Surrogate-model predictions

The complex formed by a K dopant on a B site and a Li dopant on a B site in h-boron nitride was studied in estimated HSE06 (remark: shallow levels aren't counted), where its transition level (−2/−4) above E<sub>v</sub> equals 4.19 eV.
S on As's site next to S on As's site in cubic BAs [F-43m] was studied in ML-HSE06, where its binding energy E<sub>b</sub> ((S<sub>As</sub>-S<sub>As</sub>)<sup>+2</sup> formed from S<sub>As</sub><sup>+1</sup> + S<sub>As</sub><sup>+1</sup>, energy cost of separating the pair) equals -0.43 eV.
Migration of the In interstitial in 3C-carborundum (neutral) was studied in ML-estimated r2SCAN, where its migration barrier equals 2.07 eV.
Within ML-estimated HSE06, the complex formed by a Sr dopant on a Zr site and a Ta dopant on a Zr site in baddeleyite (zirconium oxide) is found to have a binding energy E<sub>b</sub> ((Sr<sub>Zr</sub>-Ta<sub>Zr</sub>)<sup>-1</sup> formed from Sr<sub>Zr</sub><sup>-2</sup> + Ta<sub>Zr</sub><sup>+1</sup>, energy cost of separating the pair) of 0.51 eV.
Sc on Si's site next to Ti on Hf's site in HfSiO4 [I41/amd] was studied in ML-HSE06, where its binding energy E<sub>b</sub> ((Sc<sub>Si</sub>-Ti<sub>Hf</sub>)<sup>0</sup> formed from Sc<sub>Si</sub><sup>0</sup> + Ti<sub>Hf</sub><sup>0</sup>, energy cost of separating the pair) equals 0.53 eV.
Within surrogate r2SCAN, diffusion of Si-site La via Si vacancies in diamond-cubic elemental silicon (-1 charge state) is found to have a migration barrier of 2.3 eV.
P on O's site next to interstitial N in rutile GeO2 [P42/mnm] was studied in estimated HSE06 (remark: shallow levels aren't counted), where its donor level (+1/0) above E<sub>v</sub> equals 2 eV.
Within ML-estimated HSE06, the complex formed by an As dopant on an In site and K in an interstitial position in bixbyite indium sesquioxide is found to have a binding energy E<sub>b</sub> ((As<sub>In</sub>-K<sub>i</sub>)<sup>+3</sup> formed from As<sub>In</sub><sup>+2</sup> + K<sub>i</sub><sup>+1</sup>, energy cost of separating the pair) of -0.37 eV.